Estimates, from a fitted model

# ML-estimated energy gap [eV]; ML-estimated coefficient of thermal conductivity [W/(m K)]
TmAgS2 2.50 1.1
Cr0.7Fe0.3H3 1.98 5.7
Ca5B2.85Au0.15O9F 5.38 2.5
Ge3P2S8 2.77 2.5
Na3Li3As5H3O14 4.85 1.4
Ba0.08Ca0.92Zn2P2 1.64 4.5
Ce3GdFe0.98Ho0.02S7 1.42 1.0
Zn3As1.7P0.3 0.95 2.4
Zn0.99In0.01O 3.26 29
Sr2YbVO6 3.39 2.9
Li2Ni(CO3)2 4.43 3.2
YBi1.8Sb0.2O4Cl 2.36 1.6
KBeV3Si2O13 2.83 2.6
RbBr0.75Cl0.25 7.15 2.1
Rb2Ti3Hg3Te10 0.68 0.43
Rb2Zn6In2Se9Cl8 2.50 0.65
LiGeP 1.24 5.9
La2TeZnS6 2.04 0.9
Ba2TaGaO6 4.32 4.1
Al1.41Te0.03As0.59 1.24 12
Ba(AlSe2)2 4.19 1.4
Ba2MnTe1.8S1.2 1.92 0.9
Ho0.9Tb0.1CoW2O8 (P1) 2.42 2.4
BaZr0.94Sn0.06S3 1.66 1.2